# Predictions of a model fitted to DFT for real and hypothetical materials

Formula  Symmetry  Case  Functional  Remark  Result
a-Zn31.6Al7.7Si5.9O54.9  -  -  ML-r2SCAN with HSE06's shift  a learned potential made the glass; this method failed a lab check  predicted Tauc gap 3.08 eV
Na6Ca3Mn2F18  P4_2/mnm, #136  -  ML-r2SCAN+U  without LO-TO splitting  highest zone-center phonon frequency 576 cm⁻¹
YbMo6S8  P-1, #2  -  ML-r2SCAN  -  shear modulus 34.5 GPa
Al5V2 (1 0 7) surface  I4/mmm, #139  -  ML-r2SCAN  -  work function 4.33 eV
Li6Ca2CdHg3O10  C2/c, #15  -  ML-r2SCAN  -  mean electron effective mass 1.63 electron masses
BaSn2S5  Cmce, #64  V_Sn  ML-r2SCAN with HSE06 band edges  further charges may be stable  transition level above valence band (+1/0) 0.80 eV
RuAl(110) deposited on WSi-terminated W5Si3(110)  -  -  ML-r2SCAN+rVV10  this method failed a lab check  work of separation 4.66 J/m²
K2MnCrO6  P4/mmm  -  ML-r2SCAN+U  -  formation energy -1.80 eV per atom
Li2Y2B2TeO10  P2_1/c, #14  -  ML-r2SCAN  -  hole mass 11.1 m_e
Tm3Te2P3Se  Pnma  -  ML-r2SCAN  4f levels left out  predicted band gap 0.10 eV
ZnO(10-10) contacted by PtSn  -  -  ML-r2SCAN  -  interface energy 1.25 J/m²
Cs2RbSb2Cl9 (0001) surface  P-3m1, #164  from the bulk band edges  ML-HSE06  -  ionization potential 5.80 eV
amorphous Ge32As24Se44  -  -  ML-r2SCAN+D3  a learned potential made the glass  formation energy -0.07 eV/atom
Sc6Fe2CoNi3O16  Cm  -  ML-r2SCAN  -  shear modulus 72 GPa
CaCdGe (0001) surface  P-62m, #189  -  ML-r2SCAN  -  surface energy 1.00 J/m²
P10H11Se3O2S  Cc  -  ML-r2SCAN+rVV10  -  mean electron effective mass 3.2 electron masses
Na2CuScF7  Pnma, #62  -  ML-r2SCAN  -  hole mass 22.6 m_e
La3As2Se  Immm, #71  -  ML-r2SCAN+rVV10  -  shear modulus 43.8 GPa
N-terminated diamond(100) contacted by CuGa2  -  -  ML-r2SCAN with HSE06 band edges  this method failed a lab check  electron barrier 3.33 eV
ZnC4N6  Pnma, #62  -  ML-r2SCAN+rVV10  -  mean electron effective mass 2.01 electron masses
NaLi3TlCu2Br13  I222  -  ML-r2SCAN+rVV10  -  hole mass 3.3 m_e
Be2ICl3  Cm, #8  -  ML-r2SCAN+rVV10  -  mean electron effective mass 0.69 electron masses
CuSr2V2O8 (0 0 1) surface  P2_1/c, #14  -  ML-r2SCAN+U+rVV10  -  surface energy 0.86 J/m²
InBS3  Pm, #6  -  ML-r2SCANh  -  electronic permittivity 5.19
zinc-blende LiCl  -  -  ML-r2SCAN  -  electronic permittivity 2.38
Cu2HgSiTe2S2  C2  P on S's site, in the growth that favours it most  ML-r2SCAN with HSE06 band edges  further charges may be stable  formation energy with Fermi level in mid gap 0.73 eV
amorphous germanium-tellurium-selenium (10 at.% Ge, 75 at.% Te and 15 at.% Se)  -  -  ML-r2SCAN with HSE06's shift  a learned potential made the glass; this method failed a lab check  predicted Tauc gap 0.64 eV
YInO3–PbTiO3 heterointerface on a (001) Y0.5Bi0.5Ga0.75Lu0.25O3 substrate  -  -  an ML model of a dielectric-dependent hybrid + SOC  this method failed a lab check  hole barrier from the first layer into the second -0.97 eV
a-Zn18.1Sn9.2Ge8.5W2.7O61.5  -  -  ML-r2SCAN+rVV10  a learned potential made the glass  density 5.77 g/cm³
LaMn3Sb2  C2/m, #12  -  ML-r2SCAN+rVV10  -  plasma frequency 1.45 eV
CaMn2P2  P-3m1, #164  diffusion of interstitial Ca, ion charge: 2, path: the easiest  ML-r2SCAN on a learned potential's paths  -  migration barrier 1.03 eV
amorphous Al52Co48 oxide  -  -  ML-r2SCAN with HSE06's shift  a learned potential made the glass; this method failed a lab check  predicted Tauc gap 4.05 eV